Approximate values from a learned model for possibly hypothetical materials (not first-principles results):

## AlSi on amorphous Al2O3
ML-DFT-r2SCAN results
remark: a learned potential made the glass
rigid work of separation: 2.01 J m⁻²

## crystalline Tc on amorphous ZrO2
ML-DFT-r2SCAN results
remark: a learned potential made the glass
rigid work of separation: 2.41 J m⁻²

## crystalline CrNiC2/ZrO2
ML-DFT-r2SCAN results
remark: a learned potential made the glass
rigid work of separation: 1.93 J m⁻²

## Rh3Bi/HfO2
ML-DFT-r2SCAN results
remark: a learned potential made the glass
rigid work of separation: 0.56 J m⁻²

## Os3Nb/SiO2
ML-DFT-r2SCAN results
remark: a learned potential made the glass
rigid work of separation: 1.43 J m⁻²

## TiZr on amorphous HfO2 with 4.5 O/nm² between them
ML-DFT-r2SCAN results
remark: a learned potential made the glass
rigid work of separation: 3.75 J m⁻²

## AlTa/SiO2
ML-DFT-r2SCAN results
remark: a learned potential made the glass
rigid work of separation: 1.00 J m⁻²

## crystalline Zr3TaC4/Al2O3
ML-DFT-r2SCAN results
remark: a learned potential made the glass
rigid work of separation: 1.37 J m⁻²

## largely disordered Zn3Nb on amorphous ZrO2
ML-DFT-r2SCAN results
remark: a learned potential made the glass
rigid work of separation: 2.19 J m⁻²

## BaRe on amorphous Al2O3
ML-DFT-r2SCAN results
remark: a learned potential made the glass
rigid work of separation: 1.98 J m⁻²

## VCo/HfO2
ML-DFT-r2SCAN results
remark: a learned potential made the glass
rigid work of separation: 2.93 J m⁻²

## Ni3Cd/HfO2
ML-DFT-r2SCAN results
remark: a learned potential made the glass
rigid work of separation: 1.07 J m⁻²